Values estimated by a neural network (not simulated directly)

We ran ML-r²SCAN on LaScInFeAg4 (Fm-3m) and found that its shear modulus of elasticity is 21.5 GPa.

We ran ML-r²SCAN with hybrid band edges on the GaN–a-Ge0.8Sm0.2O1.9 interface (remark: a learned potential made the glass; this method failed a lab check; 4f levels left out) and found that its electron tunneling barrier is 1.14 eV.

When an amorphous SiO2/HfO2 gate stack with 75% Zr–25% Mo oxide dipole layer is calculated with ML-r²SCAN (remark: a learned potential made the glass; this method failed a lab check; the HfO2 is largely crystalline), the ΔV_T is -0.143 V.

We ran ML-r²SCAN on the (101) surface of FeNi5 (C2/m, no. 12) and found that its WF is 4.88 eV.

When Sr2Ga2Al (Fdd2) is calculated with ML-r²SCAN, the bulk resistivity at room temperature is 80 micro-ohm cm.

We ran ML-r²SCAN+rVV10 on monolayer Bi2Te3 on Pd(111) and found that its ideal work of separation (unrelaxed) is 1.86 J/m2.

We ran ML-r²SCAN on amorphous Al2O3–Ta2O5–MgO (36.8 mol% Al2O3, 23.2 mol% Ta2O5, 40 mol% MgO) (remark: a learned potential made the glass) and found that its ΔE_form is -3.03 eV atom⁻¹.

When Ru3V on amorphous ZrO2 is calculated with ML-r²SCAN (remark: a learned potential made the glass; this method failed a lab check), the effective metal work function is 4.32 eV.